Estimates, from a fitted model

Actually the ML-estimated shear modulus of TmSn4P3O5 is 30.1 GPa. Actually the ML-estimated shear modulus of K4Cd2CoF10 is 21.6 GPa.